1. orthorhombic BiCaCuO4 (Imma): ML-r2SCAN optical reflectivity R at 633 nm 15 %